Estimates for ideal, clean interfaces

Crystal, Method, Remark, Work of separation [J/m²]
Pd(111) in contact with Si-terminated Ti3SiC2(0001) (312 MAX type), ML-estimated r2SCAN+rVV10, "this method has passed no lab check, and failed one on pairs that react", 4.72
film of AlTi4N3(0001) (P63/mmc) on Ti3O(0001) (P-31c), ML-estimated r2SCAN+rVV10, -, 4.75